F solute in Ni at 450 K | ML-r²SCAN | free energy change per solute atom on segregation from the bulk to grain boundaries: -1.48 eV
N solute in Cu at 700 K | ML-r²SCAN | free energy change per solute atom on segregation from the bulk to grain boundaries: -0.59 eV